intermetallic CaZr₃Bi₄ (P2/c, no. 13) by ML-r2SCAN+rVV10 => unscreened plasma frequency 2.7 eV
zirconium tungsten silicide Zr₃W₂Si₃ (Pmm2, no. 25) by ML-r²SCAN => unscreened plasma frequency 2.7 eV
chromium rhodium telluride Cr₃RhTe₈ (R3̄m, no. 166) by ML-r2SCAN+rVV10 => unscreened plasma frequency 3.0 eV
lanthanum vanadium iridium phosphide La₂VIr₃P₄ (P4̄m2, no. 115) by ML-r²SCAN => unscreened plasma frequency 2.5 eV
intermetallic YPdAuZn (Immm, no. 71) by ML-r²SCAN => unscreened plasma frequency 5.1 eV
intermetallic WPd₉Ga₂ (P4/mmm, no. 123) by ML-r²SCAN => unscreened plasma frequency 2.5 eV
intermetallic WTi₇ (Fm3̄m, no. 225) by ML-r²SCAN => unscreened plasma frequency 3.9 eV
As1 Ho6 S1 Se3 Si1 (P1, no. 1) by ML-r²SCAN => unscreened plasma frequency 4.1 eV
barium lutetium tin selenide BaLu₂Sn₂Se (Pmmn, no. 59) by ML-r2SCAN+rVV10 => unscreened plasma frequency 2.7 eV
ZrTa2H6 (Immm) by ML-r2SCAN, from the Fermi surface => ⟨ω_p⟩ 4.4 eV
Al2 Ca9 Cu6 Rh1 Sc18 (Cmc2₁, no. 36) by ML-r²SCAN => unscreened plasma frequency 1.4 eV
As1 Pd4 Sb3 Sr2 (P4̄m2, no. 115) by ML-r²SCAN => unscreened plasma frequency 4.0 eV
cesium americium antimonide Cs₄AmSb₂ (R3̄m, no. 166) by ML-r²SCAN => unscreened plasma frequency 0.7 eV
ScIr6Ga5 (Cmmm) by ML-r²SCAN => unscreened plasma frequency 4.1 eV
intermetallic Mg₈RuPd₂ (Immm, no. 71) by ML-r²SCAN => unscreened plasma frequency 4.5 eV
Mn4Pt2B (Fddd) by ML-r²SCAN => unscreened plasma frequency 2.3 eV
intermetallic Nb₂Cu₃ (Immm, no. 71) by ML-r²SCAN => unscreened plasma frequency 5.3 eV
CaNi5B2 (Immm) by ML-r²SCAN => r2SCAN plasma frequency 3.9 eV
intermetallic Sc₆VCo₇ (R3̄m, no. 166) by ML-r²SCAN => r2SCAN plasma frequency 3.2 eV
Ga3 Mn1 Sn3 Zn1 Zr8 (Fmm2, no. 42) by ML-r²SCAN => unscreened plasma frequency 2.1 eV
Y4B3Ge8 (R3) by ML-r²SCAN => unscreened plasma frequency 2.9 eV
intermetallic In₃TiPd₁₂ (P4/mmm, no. 123) by ML-r²SCAN => unscreened plasma frequency 3.7 eV
Eu2VFeNi6O15 (I-4m2) by ML-r²SCAN => unscreened plasma frequency 0.8 eV
intermetallic Y₂LaCu₉ (R3̄m, no. 166) by ML-r²SCAN => unscreened plasma frequency 3.6 eV